{"formula": "hexagonal BaCd(CO3)F2", "sg": "#173", "xc": "ML-r²SCAN+U", "remark": "without LO-TO splitting", "maximum zone-center phonon frequency (no LO-TO splitting) [cm-1]": 1478}
{"formula": "rhombohedral Ti7Cu3PdW", "sg": "#166", "xc": "ML-PBEsol", "estimated electronic band gap [eV]": 0.00}
{"formula": "amorphous SiO2/HfO2 gate stack with 75% Ga–25% Ba oxide dipole layer", "xc": "ML-r²SCAN", "remark": "a learned potential made the glass; this method failed a lab check; the HfO2 is largely crystalline", "threshold voltage shift ΔVth [V]": -0.409}
{"formula": "amorphous Nb68Pb29Fe3 oxide", "xc": "ML-r²SCAN", "remark": "a learned potential made the glass", "static dielectric constant ε0": 24.0}
{"formula": "Se63Sb27Ge10 glass", "xc": "ML-r²SCAN+rVV10", "remark": "a learned potential made the glass", "density [g/cm^3]": 4.86}
{"formula": "cubic SiO2 (111) surface", "sg": "#205", "xc": "ML-RPBE", "DFT (RPBE) adsorption energy for H* [eV]": 1.03}
{"formula": "rhombohedral Nd3BeGaO7", "sg": "#166", "xc": "ML-HSE06", "remark": "4f levels left out", "estimated electronic band gap [eV]": 5.16}
{"formula": "β-Ga1.25Al0.75O3/β-Ga0.75Al1.25O3 heterojunction grown on β-Al0.25In0.25Ga1.5O3(010)", "xc": "an ML model of a dielectric-dependent hybrid with spin–orbit coupling", "remark": "this method failed a lab check", "band offset CBM(β-Al1.25Ga0.75O3) − CBM(β-Al0.75Ga1.25O3) [eV]": 0.50}
{"formula": "rhombohedral Tl3SbS3", "sg": "#160", "case": "F substitutional on S, in the growth that favours it most", "xc": "ML-r²SCAN+rVV10 with HSE06 band edges", "remark": "further charges may be stable", "midgap formation energy [eV]": 0.61}
{"formula": "K(110) on Sr-ended SrHfO3(101) (orthorhombic perovskite structure)", "xc": "ML-r²SCAN+rVV10 with HSE06 band edges", "electron Schottky barrier [eV]": 1.82}
{"formula": "single-layer GaTe supported on Fe (110)", "xc": "ML-r²SCAN+rVV10 with HSE06 band edges", "remark": "this method failed a lab check", "electron Schottky barrier [eV]": 0.63}
{"formula": "triclinic Li15La3Y2Se15 (01-1) surface", "sg": "#1", "xc": "ML-r²SCAN", "ionization energy [eV]": 5.23}